Machine-learning estimates, not calculations

crystal	functional	remark	work of separation [J m⁻²]
SrMg2As2 (0001) with a VNi3 (112) overlayer	surrogate r2SCAN+rVV10	this method failed a lab check: work of separation	1.8
bismuth selenide (0001) with a zirconium diboride (0001) overlayer	surrogate r2SCAN+rVV10	this method failed a lab check: work of separation	2.8